{"compound": "film of Pb (111) on Sr-terminated SrHfO3 (010)", "method": "ML-r2SCAN+rVV10", "remark": "this method failed a lab check", "work of separation [J/m²]": 0.5}
{"compound": "CaMn3Zn4Ga4Au6", "space_group": "C2/m", "method": "ML-r2SCAN, quasi-harmonic to first order", "mean linear thermal expansion at 300 K by r2SCAN [10⁻⁶/K]": 17}
{"compound": "NaCaCl3", "space_group": "Pnn2", "method": "ML-HSE06 hybrid DFT", "electronic permittivity": 2.5}
{"compound": "a-As19Ga7Ge8S14Se52", "method": "ML-r2SCAN+D3", "remark": "a learned potential made the glass", "formation energy [eV/atom]": -0.2}
{"compound": "Mg2TeS", "space_group": "P-4m2", "system": "temperature: 300", "method": "ML-r2SCAN meta-GGA", "mean lattice thermal conductivity with one isotope of each element at 300 K by the Boltzmann equation in r2SCAN [W/(m K)]": 13}
{"compound": "YBaHO2", "space_group": "P4/mmm", "method": "ML-r2SCAN meta-GGA", "bulk modulus [GPa]": 98}
{"compound": "a-Si0.41Al0.31Sc0.28OxNy (N/(N+O) = 0.23)", "method": "an ML model of a learned potential", "density [g/cm³]": 3.0}
{"compound": "IrCu4", "space_group": "P3121", "system": "(0001) surface", "method": "ML-r2SCAN meta-GGA", "work function [eV]": 5.0}